1. GaS [Pmn2₁], (010) surface: ML-r2SCAN+rVV10 IP 6.31 eV